Ga4SnAs2Se (I-42m)
functional: ML-HSE06
predicted band gap: 0.89 eV

Fe2CdS4 (#82)
functional: ML-r2SCAN+rVV10
mean lattice thermal conductivity with one isotope of each element at 300 K by the Boltzmann equation in r2SCAN: 5.7 W/(m K)

SnY5La4Te4I6 (#12)
functional: ML-r2SCAN+rVV10
plasma frequency: 2.77 eV

ZnSe(110)/Gd3NbO7(100) heterointerface, fit 2
functional: ML-r2SCAN+rVV10 with HSE06 band edges
remark: 4f levels left out
valence offset (film less substrate): 2.09 eV

interface of NaNbO3 with LaxBi1−xLuO3 (x = 0.5) on AgTaO3(001)
functional: an ML model of a dielectric-dependent hybrid with spin–orbit coupling
remark: this method failed a lab check
electron barrier from the first layer into the second: 1.51 eV

Mg5Pd4Al4 (I4/m)
functional: ML-r2SCAN
plasma frequency: 5.10 eV

interface of InAs1−xPx (x = 0.5625) with ZnSe1−xTex (x = 0.1875) on Si0.25Ge0.75(001)
functional: ML-HSE06 with spin–orbit coupling
remark: this method failed a lab check
electron barrier from the first layer into the second: 0.55 eV

Ni7Nb6 mu phase, Nb and Ni on each other's sites, charge: 0
functional: ML-r2SCAN
energy to exchange two nearby atoms: 0.76 eV

AgTlNaCl3 (#61)
functional: ML-HSE06
predicted band gap: 3.92 eV

Ga3Si5Ge7 (P3)
functional: ML-r2SCAN
predicted band gap: 0.00 eV

HfSe2 monolayer/IrTe2 interface
functional: ML-r2SCAN+rVV10 with HSE06 band edges
remark: this method failed a lab check
electron barrier: 0.30 eV

YPt3 on O-terminated diamond(001)
functional: ML-r2SCAN
interface energy: -2.42 J/m²

Hf2Zr2ZnCdCa2O12 (#77)
functional: ML-G0W0 with spin-orbit coupling
predicted band gap: 5.52 eV

amorphous Ge-P-S (31 at.% P and 27 at.% S, balance Ge)
functional: ML-r2SCAN+rVV10
remark: a learned potential made the glass
Young's modulus: 47.0 GPa

PdKRbH2 (#107), (110) face
functional: ML-r2SCAN
surface energy: 0.24 J/m²

Nb2Mg4O9 (#165), O diffusion via vacancies, ion charge: -2, path: the easiest
functional: ML-r2SCAN on a learned potential's paths
migration barrier: 1.13 eV

LiSc(ClO3)4 (P-1)
functional: ML-r2SCAN+rVV10
mean electron effective mass: 8.2 electron masses

C3As4 (#215)
functional: ML-r2SCAN
shear modulus: 70 GPa

Pd2Cu7CoGa2 (#12)
functional: ML-r2SCAN
plasma frequency: 4.65 eV

Ni3Hf (#194)
functional: ML-BEEF-vdW
formation energy: -0.53 eV per atom

AgSrP3O9 (#2)
functional: ML-r2SCAN+U
mean electron effective mass: 0.55 electron masses

Ti6O2N3 (#12)
functional: ML-r2SCAN
predicted band gap: 0.00 eV

Sc4N2Te3 (#14)
functional: ML-r2SCAN+rVV10
formation energy: -1.74 eV per atom

Ca3S4 (#166)
functional: ML-r2SCAN+rVV10
bulk modulus: 52 GPa

GaLaCa (#107)
functional: ML-r2SCAN
plasma frequency: 2.56 eV

In2S3 (#15), (11-1) face, from the bulk band edges
functional: ML-HSE06
ionization potential: 6.90 eV

amorphous S-Sb-Bi (36 at.% Sb and 14 at.% Bi, balance S)
functional: ML-r2SCAN+rVV10
remark: a learned potential made the glass
formation energy: -0.18 eV/atom

AgMn2Cl6 (P-31m)
functional: ML-r2SCAN+U+rVV10
predicted band gap: 0.00 eV

YCu2 on BeTe(001)
functional: ML-r2SCAN
interface energy: -0.60 J/m²

PtGe3P3 (#62)
functional: ML-r2SCAN+rVV10
formation energy: -0.19 eV per atom

SrBa2O3 (#71), Cr dopant on a Sr site (CrSr)
functional: ML-HSE06
remark: further charges may be stable
transition level above valence band (0/-1): 3.32 eV

La6BiTe4 (#63)
functional: ML-r2SCAN+rVV10
bulk modulus: 57 GPa